Estimates for ideal, clean interfaces

With surrogate r²SCAN+rVV10, we obtain for Ti6O(0001) (P-31c)/Nb2C(100) (Pnma) a work of separation of 4.54 J/m².